Estimates, from a fitted model

compound | ML-estimated lattice constant a [Å]
As1 Ru1 V1 (P-62m) is 6.5
Rb1.9N0.1H0.48TeCl6 (Fm-3m) is 11.3
Ce3 S1 Ta1 (Pm-3m) is 7.2
Ho2H2C (P-3m1) is 3.87
As3 Ti4 (I-43d) is 8.2
Cl9 Hf2 Rb3 (P63/m) is 8.5
Cu0.3In0.7Cr2Se4 (Fd-3m) is 11.2
Ru1 Sn1 (I41/acd) is 6.03
Cu4 Si2 Sm1 (I4/mmm) is 5.73
Eu2Ag5.76Cu0.24P5 (I4/mmm) is 4.94
Ce2 I1 Pd2 (P-6m2) is 4.82
Bi1 La3 (Pm-3n) is 5.56
Ag1 Rb1 Te1 (P4/nmm) is 4.79
SmWSi (P4/nmm) is 4.57
Se1.7202S0.1098Sb0.92Al1.25 (Fm-3m) is 8.9
Al43 Er6 Ta4 (P63/mcm) is 9.9